Machine-learning estimates, not calculations

## hexagonal LiPd(0001)/hexagonal K3Sb(0001)
ML-predicted r2SCAN+rVV10 results
remark: this method failed a lab check: work of separation
work of separation (WoS): 0.84 J/m2